Calculated results with some random noise added

HfO2, interstitial P atoms [-1], monoclinic by approximate HSE06 → diffusion barrier (within the (1 0 0) plane) 1.66 eV
tungstenite (WS2) [P63/mmc], Cl_S-Re_W pair by approximate HSE06 (remark: the donor level of Re_W is probably too deep) → reaction energy gain for Cl_S(0) + Re_W(0) → Cl_S–Re_W(0) 0.78 eV
zinc-blende GaAs, Ga on the As site next to substitutional S on the As sublattice by approximate HSE06 → +1/0 level, VBM-referenced 0.15 eV
monoclinic ZrO2, 1NN complex of La substituting for Zr with the N_O substitutional defect by approximate HSE06 → binding energy (positive if they attract) (La_Zr(-1) + N_O(+4) → La_Zr–N_O(+3)) 1.01 eV
bixbyite Y2O3, nearest-neighbor pair of a missing Y atom and Ca replacing an Y atom by approximate HSE06 (remark: Ca_Y–v_Y(-4) may not be converged) → binding energy when E_F lies at mid-gap -1.12 eV
β-Si3N4 [P63/m], 1NN complex of interstitial O with Si occupying one N site by approximate HSE06 (remark: Si_N–O_i(+3) can rearrange into a lower defect; the host may rearrange around Si_N–O_i(+3); Si_N–O_i(+1) can rearrange into a lower defect; the host may rearrange around Si_N–O_i(+1); Si_N–O_i can rearrange into a lower defect) → energy of the +3/+1 transition above the valence band top 1.1 eV
θ-Al2O3, O vacancy immediately neighbouring Si at a site normally held by Al by approximate HSE06 → binding energy of the neutral pair 0.81 eV
B1 MgO, interstitial H beside N substituting for O by approximate HSE06 (remark: N_O–H_i(+4) may not be converged; N_O(+4) may not be converged) → equilibrium binding energy at the valence band's top -0.8 eV
wurtzite AlN, Hf on Al's site next to Li on Al's site by approximate HSE06 → 0/-1 ionization level above the VBM 1.32 eV
α-quartz SiO2, complex of Hf at a Si site and a P atom occupying a Si site by approximate HSE06 → stabilization energy of the pair in Hf_Si(0) + P_Si(+1) → Hf_Si–P_Si(+1) 0.5 eV
GaN [P63mc], Co migration by the interstitial mechanism, wurtzite, charge +2, unpaired electrons: 3 by approximate HSE06 → energy barrier for diffusion (excluding formation) (within the (0 0 1) plane) 1.67 eV
cubic Sc2O3 [Ia-3], Al_Sc substitutional defect in the first coordination shell of a vacancy left by a missing Sc atom by approximate HSE06 → energy lowering upon pairing, Al_Sc(0) + v_Sc(0) → Al_Sc–v_Sc(0) -0.01 eV
C [Fd-3m], +1 state of interstitially diffusing Na, diamond-cubic by approximate HSE06 → long-range migration barrier (in all three dimensions) 1.74 eV
bulk 2H-MoS2, substitutional P on the S site and one Ti atom in place of a host Mo atom on neighbouring sites by approximate HSE06 (remark: at or just beyond a band edge in HSE06) → 0/-1 charge-state transition energy above the VBM 0.01 eV
Si2N2O [Cmc21], Au on interstitial sites [+1], orthorhombic by approximate r2SCAN → long-range migration barrier (along [0 0 1]) 1.02 eV
β-Ga2O3, Li on Ga's site next to Ti on Ga's site by approximate HSE06 → complex binding energy for total charge 0 0.8 eV
c-Si, one B atom in place of a host Si atom in the first coordination shell of Bi substituting for Si by approximate HSE06 → binding energy, neutral complex from neutral partners 1.54 eV
SrTiO3, interstitial As atom in the +3 charge state, tetragonal by approximate HSE06 (remark: At the highest saddle the closed shell isn't the lowest electronic state) → migration enthalpy (in all three dimensions) 2.1 eV
bixbyite In2O3 [Ia-3], Ge occupying one In site and a single Zn atom replacing In side by side by approximate HSE06 → binding energy (positive if they attract) (Ge_In(+1) + Zn_In(0) → Ge_In–Zn_In(+1)) 0.36 eV
4H-SiC [P63mc], Si on C's site next to interstitial N by approximate HSE06 (remark: Si_C–N_i can rearrange into a lower defect; N_i can rearrange into a lower defect) → energy released by the reaction Si_C(0) + N_i(-1) → Si_C–N_i(-1) -0.17 eV
BAs [F-43m], migration of interstitial P, zinc-blende, charge -1 by approximate HSE06 → migration barrier (in all three dimensions) 1.74 eV
zinc-blende AlAs, nearest-neighbor pair of a vacant Al site and substitutional Te on the As sublattice by approximate HSE06 → 0/-1 ionization level above the VBM 0.81 eV
La2O3 [P-3m1], F atom at an interstitial site in the -1 charge state, hexagonal by approximate HSE06 → migration energy (within the (0 0 1) plane) 1.11 eV
HfZrO4 [Pc], Al on Hf's site next to Sc on Hf's site, an ordered alloy by approximate HSE06 (remark: the host may rearrange around Al_Hf–Sc_Hf(+1); the host may rearrange around Al_Hf–Sc_Hf(0)) → transition level above valence band (+1/0) 0.98 eV
hafnon, HfSiO4, complex of Al substituting for Si and a vacant O site at nearest-neighbour separation by approximate HSE06 → transition level for +1/0 relative to the VBM 4.25 eV
argutite (GeO2), single Sb atom replacing Ge next to the H interstitial by approximate HSE06 (remark: at or just beyond a band edge in HSE06) → transition level above valence band (+2/0) 4.15 eV
InGaZnO4 [P2/m], nearest-neighbour configuration of Al substituting for Zn and a single Ga vacancy, an ordered alloy by approximate HSE06 (remark: Al_Zn–v_Ga(-2) can rearrange into a lower defect; Al_Zn–v_Ga can rearrange into a lower defect; v_Ga can rearrange into a lower defect) → binding energy (attraction positive) for Al_Zn(+1) + v_Ga(-3) → Al_Zn–v_Ga(-2) 1.38 eV
BeO [P63mc], Ta migration by the interstitial mechanism, wurtzite, charge +5 by approximate HSE06 (remark: r2SCAN's barrier changed by +0.32 eV from the smaller supercell to the larger, so it may not be converged in the cell's size; In r2SCAN another form that isn't compact lies up to 0.2 eV below the one that the barrier counts from) → migration energy (within the (0 0 1) plane) 2.44 eV
zinc-blende CdTe, complex of Ag on the Cd site and a vacant Cd site by approximate HSE06 (remark: Ag_Cd–v_Cd can rearrange into a lower defect) → E_B (neutral) 0.39 eV